Properties predicted by machine learning for possibly hypothetical materials.

According to ML-r²SCAN, Ba2CuP4PdRu2 (P-4) has an interband ε2 (0.75 eV) of 27.
At the ML-r²SCAN level, Hf₂Zr₂CN₃ (R-3m) shows a Young's modulus of 421 GPa.
According to ML-r2SCAN, against HSE06's band edges, the Mg interstitial in Al₄GeO₈ (C2/m) has a defect's deepest level, from the nearer band edge of 1.6 eV.
At the ML-r²SCAN level, argyrodite-type Ag₇TaS₆ (Pc) shows a gap slope with pressure of 12 meV/GPa.